ML estimates for real and hypothetical materials (not simulated directly):

1. Sr3Mo2Si2 in Immm: ML-r2SCAN meta-GGA plasma energy in r2SCAN 2.53 eV
2. CaCoRuAs2 in I-4m2, tetragonal: ML-r2SCAN meta-GGA plasma frequency 3.42 eV